{"formula": "tetragonal Mn₄Co", "sg": "I4/mmm, no. 139", "xc": "ML-DFT (r2SCAN)", "free-carrier plasma frequency [eV]": 3.5}
{"formula": "amorphous germanium-tellurium-selenium (25 at.% Ge, 47 at.% Te and 28 at.% Se)", "xc": "ML-r²SCAN+rVV10", "remark": "a learned potential made the glass", "elastic modulus [GPa]": 18}
{"formula": "monoclinic NbIBr₂Cl", "sg": "C2/m, no. 12", "xc": "ML-r²SCAN+rVV10", "me* [m_e]": 2.7}
{"formula": "hexagonal ZnO (11-20)/monoclinic BiVO₄ (11-1)", "xc": "ML-r²SCAN+rVV10 with HSE06 band edges", "band offset VBM(ZnO) − VBM(BiVO₄) [eV]": -0.1}
{"formula": "a-La₂₇.₇Si₁₀.₂O₆₂", "xc": "ML-DFT (r2SCAN)", "remark": "a learned potential made the glass", "ΔEf [eV atom⁻¹]": -3.5}
{"formula": "a-Si₃₀.₆Sn₆.₂B₁.₉O₃₀.₆N₃₀.₆", "xc": "ML-r²SCAN+rVV10", "remark": "a learned potential made the glass", "density (d) [g/cc]": 3.3}
{"formula": "GdBi7", "sg": "P212121", "xc": "ML-DFT (r2SCAN)", "B0 [GPa]": 31}
{"formula": "Ca (111)/Li₃PO₄ (010) (lithiophosphate structure) interface", "xc": "ML-r²SCAN+rVV10", "remark": "this method failed a lab check", "W_sep [J/m^2]": 0.5}